compound  symmetry  case  method  remark  result
CaSi2O5  Pnma  (101) slab  ML-r²SCAN+rVV10  -  ionisation energy 6.4 eV
AgGaGeSe3  P4cc  -  ML-HSE06 hybrid DFT  -  estimated energy band gap 1.4 eV
Ga2Os3Sc  Cmmm  -  ML-r2SCAN meta-GGA  -  estimated energy band gap 0.0 eV
R-3m Bi2Te3(0001) on P42/mnm TiO2(100)  -  -  ML-r²SCAN+rVV10  this method failed a lab check  work of interfacial separation 0.2 J/m^2
MoHf2H  I-4m2  -  ML-r2SCAN meta-GGA  -  room-temperature resistivity 26 μΩ-cm
Al7N15Ni78 glass  -  -  ML-r2SCAN meta-GGA  a learned potential made the glass  energy of formation 0.0 eV atom⁻¹
Sn5Fe6  C2/m  (310) slab  ML-r2SCAN meta-GGA  -  r²SCAN adsorption energy of O -0.5 eV
FeTiGe  Pnma  (201) slab  an ML model of the study of adsorption in HSE06 (starting from r²SCAN's structures)  -  HSE06 adsorption energy of O -1.9 eV
iridium  I4/mmm  dilute solid solution of nickel  ML-r2SCAN meta-GGA  -  enthalpy of solution from the pure element 0.3 eV
PbSnO3–La0.5Y0.5Al0.25Sc0.75O3 heterointerface, pseudomorphic on SrTiO3(001)  -  -  an ML model of a dielectric-dependent hybrid+SOC  this method failed a lab check  VBM of PbSnO3 relative to La0.5Y0.5Al0.25Sc0.75O3 0.6 eV
Al2Ca3N4  Pnna  Va_N[0] defect, N-rich  ML-r2SCAN meta-GGA  -  energy of formation 4.5 eV
ScLa3S6  R-3  -  ML-r²SCAN+rVV10  without LO-TO splitting  top zone-centre optical mode 341 cm^-1
Hg2SrPN  P21  -  ML-r2SCAN meta-GGA  -  ε_s 25
Be2C(111) [Fm-3m]/SrS(100) [Fm-3m] heterojunction  -  -  ML-r²SCAN+rVV10 with HSE06 band edges  -  VBM of Be2C relative to SrS 2.2 eV
NiPb4S4  P-43m  -  ML-r2SCAN meta-GGA  -  effective mass of electrons 0.7 m0
MoNd6O12  R-3  Mo_i defect, in the growth that favours it most  ML-r²SCAN with HSE06 band edges  further charges may be stable  defect formation energy with E_F halfway between the VBM and CBM -0.9 eV
Mg6CaBa3O10  I-4  at 300 K  ML-r2SCAN meta-GGA  -  isotopically pure lattice thermal conductivity 2.6 W/m-K
Zr3LaN4  R-3m  (01-15) slab  ML-r2SCAN meta-GGA  -  WF 2.3 eV
Co3Ge  I4/mmm  -  ML-r2SCAN meta-GGA  without LO-TO splitting  top zone-centre optical mode 266 cm^-1
InCu2Sc  P4/mmm  (111) slab  ML-r2SCAN meta-GGA  -  WF 4.0 eV
Sn3BeNi2Zn3  P63/mcm  (10-10) slab  ML-r2SCAN meta-GGA  -  WF 4.4 eV
InMoO3I  P21/c  -  ML-r²SCAN and r²SCAN+rVV10  -  ε_s 15
Tl3As4OBr2Cl4F7  P1  -  ML-HSE06 hybrid DFT  without LO-TO splitting  top zone-centre optical mode 755 cm^-1
Al8InCu7S16  I-4  -  ML-G0W0 with spin-orbit coupling  -  estimated energy band gap 2.2 eV